Surrogate-model predictions

rutile-structured SnO2(100) covered by Cu(111); ML-predicted r2SCAN+rVV10 (remark: this method failed a lab check: a work of adhesion's change between two substrates); separation work: 1.29 J m⁻²
PdHg(101)/PtCoO2(0001); ML-predicted r2SCAN+rVV10; ideal work of separation (W_sep): 3.87 J m⁻²
ScAlO3(100)/Sr3GeO(100); ML-predicted r2SCAN+rVV10; ideal work of separation (W_sep): 1.23 J m⁻²
Ta3B2(110)/Zr2Ni(101); ML-predicted r2SCAN+rVV10; ideal work of separation (W_sep): 4.98 J m⁻²